Estimates for ideal, clean interfaces

With ML-estimated r²SCAN+rVV10, we obtain for bct In(001) on top of α-Co2Si(001) a work per unit area to separate the interface into two free surfaces of 2.33 J/m^2.
With ML-estimated r²SCAN+rVV10, we obtain for P4/nmm LaOCl(001) on I41/a BaWO4(001) a work per unit area to separate the interface into two free surfaces of 0.7 J/m^2.
With ML-estimated r²SCAN+rVV10, we obtain for cubic RuSi(100) on top of cubic Cs2TeBr6(100) a work per unit area to separate the interface into two free surfaces of 0.36 J/m^2.
Calculations on rhombohedral LaAlO3(11-20) on top of cubic KCl(110) with ML-estimated r²SCAN+rVV10 yield a work per unit area to separate the interface into two free surfaces of 0.54 J/m^2.
With ML-estimated r²SCAN+rVV10, we obtain for Sc(0001) on an InTaO4(010) (wolframite structure) substrate (remark: this method failed a lab check: a work of adhesion's change between two substrates) a reversible work per unit area to separate the interface into two free surfaces of 3.44 J/m^2.
Calculations on I4/mmm NbPd3(101) on Fm-3m Li3Sb(111) with ML-estimated r²SCAN+rVV10 (remark: this method failed a lab check: work of separation) yield a work per unit area to separate the interface into two free surfaces of 1.81 J/m^2.
With ML-estimated r²SCAN+rVV10, we obtain for Pnma MoGe2(001) on Fm-3m TbTe(100) a work per unit area to separate the interface into two free surfaces of 1.7 J/m^2.
Calculations on CaCu5-type ThIr5(10-10) on top of hexagonal AlN(10-10) with ML-estimated r²SCAN+rVV10 (remark: this method failed a lab check: work of separation) yield a work per unit area to separate the interface into two free surfaces of 2.58 J/m^2.